Estimates for ideal, clean interfaces

| crystal | theory | remark | ideal work of separation (W_sep) [J/m^2] |
|---|---|---|---|
| Zr2Si(101) on a SrMg2As2(10-11) substrate | ML-estimated r2SCAN+rVV10 | this method failed a lab check: work of separation | 1.54 |